Surrogate-model predictions for known or invented materials (not calculations).

At the ML-RPBE level, the (311) surface plane of cubic Ru2MnSi (Fm-3m) shows a RPBE Ead(OOH) of 2.74 eV.